These calculated values have been blurred a little, so none is exact

According to approximate HSE06, substitutional Ti on the Hf site and Ca substituting for Hf on neighbouring sites in monoclinic HfO2 (P21/c) (remark: the host may rearrange around Ca_Hf–Ti_Hf(0); the host may rearrange around Ca_Hf(0)) has a binding energy for all-neutral constituents of 0.13 eV.